Estimates from a network trained on simulations for materials that may not exist (not first-principles results).

[ML-r2SCAN] tetragonal Sn5Fe6Al3Y2 (I4mm): direction-averaged coefficient of linear thermal expansion (CLTE) at room temperature = 13.0 ppm/°C